Surrogate-model predictions for materials that may not exist (not simulated directly).

With ML-r2SCAN+rVV10 with HSE06 band edges, we obtain for Fm-3m Cs2GeF6(110) on R-3m RbSmO2(0001) (remark: 4f levels left out) a VBO (film − the substrate) of -6.69 eV.
With ML-r2SCAN+rVV10 with HSE06 band edges, we obtain for R-3c IrF3(01-12) on I4/mmm Ba2ZrO4(001) a VBO (film − the substrate) of -0.16 eV.